Machine-learning estimates, not calculations

Crystal  Functional  Remark  Work of separation [J/m²]
hexagonal SrPd5 (11-21) covered by cubic TbHg (111)  ML-r²SCAN+rVV10  -  3.31
β-Zr2N2S (0001) covered by CrB-type TaB (010)  ML-r²SCAN+rVV10  this method failed a lab check: work of separation  4.21
P63/mmc Zr(0001) on P42/mnm CrO2(100)  ML-r²SCAN+rVV10  -  5.29
Pm-3m YbIn(110) on Fddd SrN6(001)  ML-r²SCAN+rVV10  this method failed a lab check: work of separation  1.05
rhombohedral RbLaO2 (10-14) covered by cubic NiAl (110)  ML-r²SCAN+rVV10  this method failed a lab check: work of separation  1.03
wurtzite-stannite Cu2MgSiS4 (010) covered by B1 NdTe (100)  ML-r²SCAN+rVV10  this method failed a lab check: work of separation  0.56
cubic YNiBi (100) covered by monoclinic Ni3Sn4 (001)  ML-r²SCAN+rVV10  this method failed a lab check: work of separation  2.03
B2 SmRh (110) covered by face-centered cubic Pd (111)  ML-r²SCAN+rVV10  -  3.65